{"formula": "CuNbWO6", "sg": "P-421m", "xc": "ML-HSE06 hybrid DFT", "predicted minimum vertical band gap in the presence of SOC [eV]": 1.8}
{"formula": "Na10TiRuO9", "sg": "I4mm", "xc": "ML-HSE06 hybrid DFT", "predicted minimum vertical band gap in the presence of SOC [eV]": 2.3}
{"formula": "HgZnTe2", "sg": "Pmn21", "xc": "ML-GW (G0W0@r²SCAN)", "predicted minimum vertical band gap in the presence of SOC [eV]": 0.8}
{"formula": "Ag6BrCl5", "sg": "P3m1", "xc": "ML-r²SCAN+rVV10", "predicted minimum vertical band gap in the presence of SOC [eV]": 1.4}